Surrogate-model predictions

crystal	functional	remark	interfacial work of separation [J/m2]
P4/mbm YB4(001) on Pm-3m YbHg(100)	ML-estimated r²SCAN+rVV10	-	4.29
α-W(110)/Ta2Ni(211) interface	ML-estimated r²SCAN+rVV10	-	5.43
ZrRh3(100)/Pd20Te7(11-20) interface	ML-estimated r²SCAN+rVV10	-	3.48
yttrium monosilicide (010)/magnesium diboride (10-10) interface	ML-estimated r²SCAN+rVV10	-	2.8
P4/n SrBr2(001) on I41/a CaWO4(001)	ML-estimated r²SCAN+rVV10	-	0.54
I4/mmm ZrH2(101) on P4/mmm TaRu(101)	ML-estimated r²SCAN+rVV10	-	3.29
Ti3AlN(110)/titanium monoboride (001) interface	ML-estimated r²SCAN+rVV10	-	5.09
Zr3Si(100)/LiPb(10-11) interface	ML-estimated r²SCAN+rVV10	-	2.22
niobium iron antimonide (110)/MgTe2O5(110) interface	ML-estimated r²SCAN+rVV10	-	1.93
R-3m TlErS2(0001) on I-42d CuInSe2(101)	ML-estimated r²SCAN+rVV10	-	0.23
Cmcm HfSi2(010) on Fm-3m CsF(100)	ML-estimated r²SCAN+rVV10	this method failed a lab check: work of separation	0.66
LiPb(10-11)/calcium cyanamide (01-12) interface	ML-estimated r²SCAN+rVV10	this method failed a lab check: work of separation	0.87
zirconium(0001)/olivine-type beryllium aluminate (100)	ML-estimated r²SCAN+rVV10	this method failed a lab check: a work of adhesion's change between two substrates	2.29
praseodymium hexaboride (111)/magnesium aluminate (111) interface	ML-estimated r²SCAN+rVV10	this method failed a lab check: work of separation	2.07
titanium monoboride (210)/hexagonal niobium nitride (10-10) interface	ML-estimated r²SCAN+rVV10	-	3.22
YPt2(110)/gallium arsenide (110) interface	ML-estimated r²SCAN+rVV10	this method failed a lab check: work of separation	1.69
MgMoN2(0001)/sodium nitrate (0001) interface	ML-estimated r²SCAN+rVV10	-	1.85
yttrium(0001)/wurtzite-type beryllium oxide (11−20)	ML-estimated r²SCAN+rVV10	this method failed a lab check: a work of adhesion's change between two substrates	1.2
niobium tetratelluride (110)/β-MoTe2(001) interface	ML-estimated r²SCAN+rVV10	-	0.24
vanadium aluminum carbide (0001)/LaPb3(111) interface	ML-estimated r²SCAN+rVV10	-	2.92
thallium(0001)/hafnium oxide (100) (polar orthorhombic hafnia type)	ML-estimated r²SCAN+rVV10	this method failed a lab check: a work of adhesion's change between two substrates	0.54
Pbcn Mo2C(010) on P-3m1 ZrTe2(0001)	ML-estimated r²SCAN+rVV10	-	1.57
germanium selenide (100)/cadmium fluoride (111) interface	ML-estimated r²SCAN+rVV10	-	0.42
P63/mmc Sr(0001) on P2/c LuTaO4(010)	ML-estimated r²SCAN+rVV10	this method failed a lab check: work of separation	0.95
Zn(0001) on Ti-ended Ti3AlC2(0001) (312 MAX structure)	ML-estimated r²SCAN+rVV10	this method has passed no lab check, and failed one on pairs that react	3.39
YPt2(100)/ruthenium(0001) interface	ML-estimated r²SCAN+rVV10	-	3.52
Nb2B3(010)/silver subfluoride (10-10) interface	ML-estimated r²SCAN+rVV10	-	3.13
PdCoO2(0001)/niobium-germanium(111) interface	ML-estimated r²SCAN+rVV10	-	5.1
V3Sb(100)/lanthanum borate (101) interface	ML-estimated r²SCAN+rVV10	this method failed a lab check: work of separation	1.51
calcium selenide (100)/KAs(001) interface	ML-estimated r²SCAN+rVV10	-	0.31
magnesium bromide (0001)/BaMg2P2(0001) interface	ML-estimated r²SCAN+rVV10	-	0.26
niobium ditelluride (10-1)/cubic carbon(110) interface	ML-estimated r²SCAN+rVV10	this method failed a lab check: work of separation	1.68